Estimates for ideal, clean interfaces

formula; theory; work of separation per unit area [J m-2]
A15 tungsten(110) grown on tetragonal NbPd3(101); surrogate r²SCAN+rVV10; 5.74